- ordered Hf₀.₅Ti₀.₅Se [P4/mmm]: ML-r2SCAN F_vib(50 K) 27.8 meV per atom
- SiSnTe₂Pb₂S₂ [Pca2₁]: ML-r²SCAN+rVV10 F_vib(298 K) -53 meV per atom
- Zr₃C₂I₄N₄O₂ [R3m]: ML-r²SCANh predicted direct band gap 2.44 eV
- TmUAlO6 [P-31c]: ML-r²SCAN+U m* of holes parallel to the (001) plane 3.4 m0
- Ca₃Ta₆Si₄O₂₆ [P6̄2m]: ML-r²SCAN shifted to the HSE06 gap index of refraction at 589 nm for light polarized perpendicular to the c-axis 1.90
- hexagonal V₂AlC (0001) on β′-TaRu (110): ML-r²SCAN+rVV10 contact potential 0.20 eV
- Y3MnAlS7 [P63]: ML-r2SCAN F_vib(298 K) -3 meV per atom
- O₃GeCl₂ [Immm]: ML-r²SCAN+rVV10 shifted to the HSE06 gap photovoltaic efficiency limit of a 0.5 μm film from direct optical transitions 0.1 %
- La₂Pd₃PtSi₄ [I4̄m2]: ML-r2SCAN DOS at EF with SOC 0.509 per eV per atom
- Ni21ZnB20 [Pm-3m]: ML-r2SCAN elastic stiffness C12 175 GPa
- SrPdCd2 [Pnma]: ML-r2SCAN reflectance at 550 nm 59.3 %
- LiCuSiS₃ [Cc]: ML-r²SCAN+rVV10 electron effective mass for density of states calculations 1.66 m0
- Bi₆ZnO₈(TeO₄)₂ [C2]: ML-r2SCAN mean sound velocity vm 2.22 km/s
- La₂Pt₃SiGa₄ [P4̄m2]: ML-r2SCAN imaginary dielectric function ε2 (interband only) at 1 eV 33.4
- Cu₂ZnGeSe₂Te₂ [Pmn2₁]: ML-r2SCAN wavenumber of the highest-lying longitudinal polar phonon 256 cm^-1
- YScSe₃ [Pnma]: ML-r2SCAN highest longitudinal-optic mode frequency at the Brillouin zone centre 302 cm^-1